Task: estimate the ML-hybrid DFT (HSE06) result for the (0001) surface of BaI₂ (barium iodide) (P3̄m1, trigonal) (from the bulk band edges).
Answer: electron affinity (EA) 2.63 eV

Q: What does ML-DFT (r2SCAN) give for Ca₆NbO₈ (Fm3̄m, cubic)?
A: The Poisson ratio (ν) is 0.229.

Task: estimate the ML-r²SCAN+U result for CaBe₃₀TiO₃₂ (P4/mmm, tetragonal).
Answer: density of states effective mass for electrons 0.85 mₑ

Q: What does ML-DFT (r2SCAN) give for Zr2FeNiSb2 (I-42d)?
A: The spacing of the two lowest CBs is 0.00 eV.

Task: estimate the ML-DFT (r2SCAN) result for Sr₂Pt₆TlAs (R3̄m, rhombohedral).
Answer: interband part of Im ε(ω) at a photon energy of 1.5 eV 22.1

Task: estimate the ML-DFT (r2SCAN) result for VSi₄ (Cmmm, orthorhombic).
Answer: wavelength of the dip in R(λ) 526 nm

Q: What does ML-r²SCAN shifted to the HSE06 gap give for BeAlBO4 (Pc)?
A: The threshold energy for direct absorption of 10 per micrometer is 9.49 eV.

Task: estimate the ML-DD-r²SCANH with spin-orbit coupling result for RbCuU₂V₂O₁₂ (P2₁/c, monoclinic).
Answer: offset of the lowest direct gap above the band gap computed with DD-r²SCANH 0.004 eV